Surrogate-model predictions

LaZn(100)/silver chloride (100); surrogate r2SCAN+rVV10 (remark: this method failed a lab check: work of separation); interfacial work of separation 1.96 J/m2
ScRh3(111)/rhodium(111); surrogate r2SCAN+rVV10; interfacial work of separation 5.03 J/m2
lanthanum oxychloride (001)/V2Se9(110); surrogate r2SCAN+rVV10; interfacial work of separation 0.21 J/m2
Ag3Sn(001)/platinum(110); surrogate r2SCAN+rVV10; interfacial work of separation 3.28 J/m2
nickel subsulfide (01-12)/NbIr3(100); surrogate r2SCAN+rVV10; interfacial work of separation 3.82 J/m2
R-3c PrAlO3(11-20) on R3c BiAlO3(11-20); surrogate r2SCAN+rVV10; interfacial work of separation 3.66 J/m2
lanthanum(001) in contact with C49-structured titanium disilicide (001); surrogate r2SCAN+rVV10 (remark: this method has passed no lab check, and failed one on pairs that react); interfacial work of separation 2.39 J/m2
indium phosphide (100)/gallium antimonide (100); surrogate r2SCAN+rVV10; interfacial work of separation 2.76 J/m2
yttrium tetraboride (100)/sodium bromide (100); surrogate r2SCAN+rVV10 (remark: this method failed a lab check: work of separation); interfacial work of separation 0.72 J/m2
YAg(110)/zinc(0001); surrogate r2SCAN+rVV10; interfacial work of separation 2.1 J/m2
I4/m Ti5Se4(110) on Fd-3m YNi2(110); surrogate r2SCAN+rVV10; interfacial work of separation 2.34 J/m2
Hf3Si2(110)/palladium silicide (11-21); surrogate r2SCAN+rVV10; interfacial work of separation 3.93 J/m2
P-43n Ag3PO4(110) on Pbcn Rh2S3(010); surrogate r2SCAN+rVV10; interfacial work of separation 1.02 J/m2
YPt2(110)/lead sulfide (110); surrogate r2SCAN+rVV10 (remark: this method failed a lab check: work of separation); interfacial work of separation 1.53 J/m2
Fd-3m PrMg2(111) on Pm-3m NdHg(111); surrogate r2SCAN+rVV10; interfacial work of separation 1.9 J/m2
KErTe2(10-14)/thallium chloride (110); surrogate r2SCAN+rVV10; interfacial work of separation 0.43 J/m2
Fm-3m TbAs(100) on I4/mcm Mo2B(001); surrogate r2SCAN+rVV10; interfacial work of separation 3.07 J/m2
P63/mmc Pt2Si3(10-10) on P63mc ZnS(10-10) [4H polytype]; surrogate r2SCAN+rVV10 (remark: this method failed a lab check: work of separation); interfacial work of separation 1.14 J/m2
palladium(111)/indium bismuthide (102); surrogate r2SCAN+rVV10; interfacial work of separation 2.41 J/m2
dimolybdenum nitride (100)/ruthenium diantimonide (010); surrogate r2SCAN+rVV10 (remark: this method failed a lab check: work of separation); interfacial work of separation 1.95 J/m2
niobium arsenide (103)/V3B2(100); surrogate r2SCAN+rVV10; interfacial work of separation 3.6 J/m2
dititanium nitride (210)/tungsten carbide (10-10); surrogate r2SCAN+rVV10; interfacial work of separation 5.31 J/m2
rhodium(001) in contact with magnesium aluminate (001); surrogate r2SCAN+rVV10 (remark: this method failed a lab check: a work of adhesion's change between two substrates); interfacial work of separation 1.21 J/m2
F-43m ScPtSb(110) on I-42d ZnSnSb2(110); surrogate r2SCAN+rVV10; interfacial work of separation 1.78 J/m2